Surrogate-model predictions

With ML-estimated HSE06, we obtain for Al on Zn's site next to Lu on Zn's site in cubic ZnTe a pair binding energy (Al_Zn(+1) + Lu_Zn(-1) → Al_Zn–Lu_Zn(0)) of 0.42 eV. With ML-predicted HSE06, we obtain for the Al_Ga-Y_Ga pair in alpha-GaN a binding energy (Fermi level at mid-gap) of 0.03 eV. With ML-HSE06, we obtain for the nearest-neighbour configuration of the Sc_C substitutional defect and Ti substituting for Si in 4H-SiC a binding energy (positive if they attract) (between neutral defects) of 0.91 eV. Calculations on the 1NN complex of an interstitial O atom with C substituting for O in α-quartz SiO2 with ML-estimated HSE06 yield a binding energy (positive if they attract) (C_O(-2) + O_i(-2) → C_O–O_i(-4)) of -2.24 eV. With ML-HSE06, we obtain for the As_F-Si_Ca complex in CaF2 (Fm-3m) a pair binding energy for a Fermi level at the conduction band's bottom of 0.98 eV. Calculations on the Ta-on-Hf substitution paired with Si substituting for O at nearest-neighbour distance in o-HfO2 (Pca21) with ML-predicted HSE06 yield an energy released by the reaction Si_O(-2) + Ta_Hf(-5) → Si_O–Ta_Hf(-7) of -0.29 eV. Calculations on the Pd_Si-Ni_i pair in diamond cubic Si with surrogate HSE06 yield a E_B (neutral) of 0.5 eV. Calculations on phosphorus replacing an oxygen atom beside substitutional potassium on the tin sublattice in litharge-type SnO with ML-estimated HSE06 yield an energy gain upon K_Sn(-1) + P_O(-1) + h⁺ → K_Sn–P_O(-1) of 0.11 eV. With ML-estimated hybrid DFT (HSE06), we obtain for a pair made of the vanadium interstitial and the Fe interstitial in α-quartz GeO₂ (P3₁21, #152) an association energy (Feᵢ[0] + vanadiumᵢ[0] -> (Feᵢ–vanadiumᵢ)[0], isolated defects minus complex) of 0.85 eV. With ML-estimated HSE06, we obtain for the Cr_i defect adjacent to the Si-on-C substitution in diamond a binding energy for all-neutral constituents of 0.79 eV. Calculations on a complex of As at an Al site and Si replacing an Al atom in θ-Al2O3 with surrogate HSE06 yield a binding energy evaluated at the conduction band's bottom of 0.55 eV. With surrogate HSE06, we obtain for the O_Se substitutional defect and In occupying one W site on neighbouring sites in 2H-WSe2 a binding energy (positive if they attract) (between neutral defects) of 0.46 eV. Calculations on Fe on Ga's site next to In on Ga's site in zinc-blende GaP with estimated HSE06 yield an association energy for Fe_Ga(0) + In_Ga(0) → Fe_Ga–In_Ga(0) of 0.07 eV. Calculations on Al on B's site next to Zr on B's site in bulk hexagonal BN with surrogate HSE06 yield a binding energy (positive if they attract) (Al_B(0) + Zr_B(0) → Al_B–Zr_B(0)) of 0.58 eV. Calculations on W at a site normally held by Hf paired with Cu at a site normally held by Zr at nearest-neighbour distance in Hf0.5Zr0.5O2 in hafnia's polar orthorhombic form, with Hf and Zr in alternate (001) planes with surrogate HSE06 yield a stabilization energy of the pair in Cu_Zr(+1) + W_Hf(+2) → Cu_Zr–W_Hf(+3) of 0.15 eV. With estimated HSE06, we obtain for a Fe_i interstitial next to an extra, interstitial Mn atom in zircon, ZrSiO4 an energy lowering upon pairing, Fe_i(0) + Mn_i(0) → Fe_i–Mn_i(0) of 0.63 eV. Calculations on one Sn atom in place of a host Zn atom next to Al occupying one Zn site in zinc-blende ZnSe with estimated HSE06 yield a binding energy (positive if they attract) (Al_Zn(+1) + Sn_Zn(0) → Al_Zn–Sn_Zn(+1)) of 0.21 eV. Calculations on Al on Zr's site next to Te on O's site in monoclinic ZrO2 (P21/c) with surrogate HSE06 yield a E_B (neutral) of 2.75 eV. With estimated HSE06, we obtain for a nearest-neighbor pair of a Cr atom at an interstitial site and a Te_Ge substitution in germanium a binding energy of the pair in charge state +2 of 0.35 eV. With surrogate HSE06, we obtain for Sr on Si's site next to a vacancy of O in Si2N2O (Cmc21) a reaction energy gain for Sr_Si(-2) + v_O(0) → Sr_Si–v_O(-2) of 1.6 eV. With estimated HSE06, we obtain for the Mg_Ge-Nb_Ge complex in SiGe, ordered as zinc blende (the real alloy is random) a binding energy for E_F pinned at the conduction band's bottom of 0.43 eV. With surrogate HSE06, we obtain for a single Hf vacancy next to C at a site normally held by Hf in hafnon, HfSiO4 a binding energy (positive if they attract) (between neutral defects) of 1.53 eV. With estimated HSE06, we obtain for a nearest-neighbor pair of W at an Al site and an Ag_Al substitution in zinc-blende AlAs (F-43m) a binding energy (positive if they attract) (Fermi level at mid-gap) of 0.94 eV. Calculations on a single Fe interstitial directly beside a single Si atom replacing Sn in rutile SnO2 with ML-HSE06 yield a complex binding energy with E_F at the valence band's top of 0.51 eV.